Properties predicted by machine learning.

Task: estimate the ML-r2SCAN meta-GGA result for Sc5Ga2Sn2 [Cmce].
Answer: cohesive energy 4.26 eV/atom

Q: What does ML-r2SCAN+rVV10 give for Li3ScY2Te6 [C2/m]?
A: The electron effective mass m_n* (density of states) is 1.06 m0.

Task: estimate the ML-r2SCAN+U shifted to the HSE06 gap result for MnGe(AsO4)2 [P21/m].
Answer: static electronic birefringence 0.051

Task: estimate the ML-HSE06+SOC result for the Al0.375Ga0.625P0.6875Sb0.3125/GaAs interface, coherently strained to (001)-oriented GaAs.
Answer: estimated band gap of Al0.375Ga0.625P0.6875Sb0.3125 1.49 eV

Q: What does ML-r2SCAN meta-GGA give for Ni8Co [I4/mmm]?
A: The lattice vibrational free energy at 200 K is 25.7 meV per atom.

Q: What does ML-r2SCAN meta-GGA give for MoNi2Nb [I-4m2]?
A: The fraction of daylight transmitted by a 10-nm-thick film is 13.9 %.

Task: estimate the ML-r2SCAN meta-GGA result for a neutral Zn vacancy in ZnPd7 [Fm-3m].
Answer: vacancy-induced Δμ_tot 0.020 μB

Task: estimate the ML-r2SCAN+rVV10 and r2SCAN result for Ba2YAlSe5 [I4/mcm].
Answer: total infrared intensity 2663 km/mol